Predictions of a model fitted to DFT for known or invented materials:

Calculations on amorphous Ta68Hf11Ba11In10 oxide with ML-r2SCAN meta-GGA (remark: a learned potential made the glass) yield a static dielectric constant of 17.7.

With ML-r2SCAN meta-GGA, we obtain for amorphous ZrO$_{2}$–Al$_{2}$O$_{3}$ (81.7 mol% ZrO$_{2}$, 18.3 mol% Al$_{2}$O$_{3}$) (remark: a learned potential made the glass) a static dielectric constant of 19.3.

Calculations on amorphous SnO$_{2}$–Al$_{2}$O$_{3}$ (83 mol% SnO$_{2}$, 17 mol% Al$_{2}$O$_{3}$) with ML-r2SCAN meta-GGA (remark: a learned potential made the glass) yield a static dielectric constant of 13.3.

With ML-r2SCAN meta-GGA, we obtain for amorphous Si71Zr19Te10 oxynitride with 67% N (remark: a learned potential made the glass) a static dielectric constant of 11.5.

With ML-r2SCAN meta-GGA, we obtain for amorphous Ga$_{2}$O$_{3}$–HfO$_{2}$–SnO$_{2}$ (39.9 mol% Ga$_{2}$O$_{3}$, 39.2 mol% HfO$_{2}$, 21 mol% SnO$_{2}$) (remark: a learned potential made the glass) a static dielectric constant of 13.9.

Calculations on amorphous HfO$_{2}$–Al$_{2}$O$_{3}$–SiO$_{2}$ (59.8 mol% HfO$_{2}$, 14.9 mol% Al$_{2}$O$_{3}$, 25.3 mol% SiO$_{2}$) with ML-r2SCAN meta-GGA (remark: a learned potential made the glass) yield a static dielectric constant of 12.2.

With ML-r2SCAN meta-GGA, we obtain for amorphous C$_{32}$Si$_{68}$ (2.555 g/cc) (remark: a learned potential made the glass) a static dielectric constant of 16.9.

Calculations on amorphous CaO–SiO$_{2}$ (51 mol% CaO, 49 mol% SiO$_{2}$) with ML-r2SCAN meta-GGA (remark: a learned potential made the glass) yield a static dielectric constant of 8.9.

With ML-r2SCAN meta-GGA, we obtain for amorphous W65Se35 (remark: a learned potential made the glass) a static dielectric constant of 17.3.

Calculations on amorphous Zn79Si11Sn10 oxide with ML-r2SCAN meta-GGA (remark: a learned potential made the glass) yield a static dielectric constant of 12.0.

With ML-r2SCAN meta-GGA, we obtain for amorphous Se$_{40}$Ge$_{21}$H$_{20}$Te$_{19}$ (remark: a learned potential made the glass) a static dielectric constant of 11.1.

Calculations on amorphous Sb26Ge23Se51 with ML-r2SCAN meta-GGA (remark: a learned potential made the glass) yield a static dielectric constant of 22.1.

With ML-r2SCAN meta-GGA, we obtain for amorphous Si51B30Na15Ti4 oxide (remark: a learned potential made the glass) a static dielectric constant of 4.68.

Calculations on amorphous Ag12As4Se84 with ML-r2SCAN meta-GGA (remark: a learned potential made the glass) yield a static dielectric constant of 15.1.

Calculations on amorphous Ge$_{36}$Te$_{29}$Si$_{27}$S$_{8}$ with ML-r2SCAN meta-GGA (remark: a learned potential made the glass) yield a static dielectric constant of 18.0.

With ML-r2SCAN meta-GGA, we obtain for amorphous As$_{43}$Te$_{38}$Se$_{11}$Sb$_{8}$ (remark: a learned potential made the glass) a static dielectric constant of 24.3.

Calculations on amorphous B43Ca24Si22Nb11 oxide with ML-r2SCAN meta-GGA (remark: a learned potential made the glass) yield a static dielectric constant of 7.50.

With ML-r2SCAN meta-GGA, we obtain for amorphous Nb$_{2}$O$_{5}$–Al$_{2}$O$_{3}$–Bi$_{2}$O$_{3}$ (48 mol% Nb$_{2}$O$_{5}$, 41 mol% Al$_{2}$O$_{3}$, 11 mol% Bi$_{2}$O$_{3}$) (remark: a learned potential made the glass) a static dielectric constant of 16.6.

Calculations on amorphous Ti74Zr26 oxide with ML-r2SCAN meta-GGA (remark: a learned potential made the glass) yield a static dielectric constant of 29.5.

With ML-r2SCAN meta-GGA, we obtain for amorphous Se$_{76}$Sb$_{16}$As$_{8}$ (remark: a learned potential made the glass) a static dielectric constant of 15.7.

With ML-r2SCAN meta-GGA, we obtain for amorphous HfO$_{2}$–B$_{2}$O$_{3}$ (85.1 mol% HfO$_{2}$, 14.9 mol% B$_{2}$O$_{3}$) (remark: a learned potential made the glass) a static dielectric constant of 15.2.

Calculations on amorphous Hf$_{49}$Zr$_{31}$H$_{14}$O$_{6}$ (2.116 g/cc) with ML-r2SCAN meta-GGA (remark: a learned potential made the glass) yield a static dielectric constant of 16.6.

Calculations on amorphous Sb$_{35}$Zr$_{28}$Te$_{21}$Si$_{16}$ with ML-r2SCAN meta-GGA (remark: a learned potential made the glass) yield a static dielectric constant of 23.5.

With ML-r2SCAN meta-GGA, we obtain for amorphous Ga$_{2}$O$_{3}$–GeO$_{2}$–Al$_{2}$O$_{3}$–SnO$_{2}$ (38.2 mol% Ga$_{2}$O$_{3}$, 47.1 mol% GeO$_{2}$, 8.8 mol% Al$_{2}$O$_{3}$, 5.9 mol% SnO$_{2}$) (remark: a learned potential made the glass) a static dielectric constant of 10.0.

With ML-r2SCAN meta-GGA, we obtain for amorphous Si44Bi36Zr20 oxide (remark: a learned potential made the glass) a static dielectric constant of 13.8.

Calculations on amorphous Ge$_{45}$Se$_{32}$Si$_{23}$ with ML-r2SCAN meta-GGA (remark: a learned potential made the glass) yield a static dielectric constant of 15.9.

Calculations on amorphous Si54Pt32Ba14 oxynitride with 59% N with ML-r2SCAN meta-GGA (remark: a learned potential made the glass) yield a static dielectric constant of 12.0.

Calculations on amorphous In$_{2}$O$_{3}$-ZnO-SnO$_{2}$ (molar ratio 28.2:41:30.8) with ML-r2SCAN meta-GGA (remark: a learned potential made the glass) yield a static dielectric constant of 15.3.

Calculations on amorphous Ta$_{2}$O$_{5}$–Al$_{2}$O$_{3}$–TiO$_{2}$ (61 mol% Ta$_{2}$O$_{5}$, 29.5 mol% Al$_{2}$O$_{3}$, 9.5 mol% TiO$_{2}$) with ML-r2SCAN meta-GGA (remark: a learned potential made the glass) yield a static dielectric constant of 14.4.

With ML-r2SCAN meta-GGA, we obtain for amorphous SiO$_{2}$–SrO–TiO$_{2}$ (67 mol% SiO$_{2}$, 24 mol% SrO, 9 mol% TiO$_{2}$) (remark: a learned potential made the glass) a static dielectric constant of 7.24.

With ML-r2SCAN meta-GGA, we obtain for amorphous SiO$_{2}$–B$_{2}$O$_{3}$–ZnO (66.3 mol% SiO$_{2}$, 12.4 mol% B$_{2}$O$_{3}$, 21.3 mol% ZnO) (remark: a learned potential made the glass) a static dielectric constant of 4.83.

Calculations on amorphous Si67Fe23Ca10 oxide with ML-r2SCAN meta-GGA (remark: a learned potential made the glass) yield a static dielectric constant of 6.00.